Approximate values from a learned model for known or invented materials.

Within ML-r2SCAN+rVV10, a-WTe (atomic ratio W:Te = 26:74) (remark: a learned potential made the glass) is found to have a Young's modulus E of 28.2 GPa. Within ML-r2SCAN+rVV10, amorphous Sb32Zn35Te19Se14 (remark: a learned potential made the glass) is found to have a Young's modulus E of 37.2 GPa. a-Hf–Y–O (20.5 at.% Hf, 15.4 at.% Y and 64.1 at.% O) was studied in ML-r2SCAN+rVV10 (remark: a learned potential made the glass), where its Young's modulus E equals 133 GPa. a-Si–Ca–B–O (19.3 at.% Si, 12.8 at.% Ca, 6.6 at.% B and 61.3 at.% O) was studied in ML-r2SCAN+rVV10 (remark: a learned potential made the glass), where its Young's modulus E equals 63 GPa. Within ML-r2SCAN+rVV10, amorphous Pb63Bi22Ti15 oxide (remark: a learned potential made the glass) is found to have a Young's modulus E of 34.3 GPa. a-SbPS (atomic ratio Sb:P:S = 94:4:2) was studied in ML-r2SCAN+rVV10 (remark: a learned potential made the glass), where its Young's modulus E equals 30.9 GPa. a-Zr–Ba–Hf–O–N (25.6 at.% Zr, 8.1 at.% Ba, 5 at.% Hf, 44.7 at.% O and 16.5 at.% N) was studied in ML-r2SCAN+rVV10 (remark: a learned potential made the glass), where its Young's modulus E equals 105 GPa. Within ML-r2SCAN+rVV10, amorphous Si71Ba14Ti9B6 oxide (remark: a learned potential made the glass) is found to have a Young's modulus E of 55 GPa. a-Hf–Zr–Al–La–O (13.9 at.% Hf, 8.5 at.% Zr, 8.2 at.% Al, 5 at.% La and 64.5 at.% O) was studied in ML-r2SCAN+rVV10 (remark: a learned potential made the glass), where its Young's modulus E equals 131 GPa. Within ML-r2SCAN+rVV10, a-Ti–Al–Ta–O (14.6 at.% Ti, 11.5 at.% Al, 7.8 at.% Ta and 66 at.% O) (remark: a learned potential made the glass) is found to have a Young's modulus E of 122 GPa. Within ML-r2SCAN+rVV10, a-Si–La–Al–O (19.5 at.% Si, 13.7 at.% La, 2.9 at.% Al and 63.9 at.% O) (remark: a learned potential made the glass) is found to have a Young's modulus E of 76 GPa. Within ML-r2SCAN+rVV10, amorphous Te66Bi30La4 oxide (remark: a learned potential made the glass) is found to have a Young's modulus E of 41.8 GPa. amorphous Cu73Al14H13 oxide was studied in ML-r2SCAN+rVV10 (remark: a learned potential made the glass), where its Young's modulus E equals 76 GPa. Within ML-r2SCAN meta-GGA, ZrTiB metallic glass (atomic ratio Zr:Ti:B = 59:11:30) (remark: a learned potential made the glass; the modulus is about 15% above a fully relaxed glass's) is found to have a Young's modulus E of 111 GPa. Within ML-r2SCAN+rVV10, a-Al–Mg–Si–O (27 at.% Al, 9.4 at.% Mg, 4.5 at.% Si and 59 at.% O) (remark: a learned potential made the glass) is found to have a Young's modulus E of 134 GPa. a-Zr–Bi–O (26.7 at.% Zr, 8 at.% Bi and 65.3 at.% O) was studied in ML-r2SCAN+rVV10 (remark: a learned potential made the glass), where its Young's modulus E equals 111 GPa.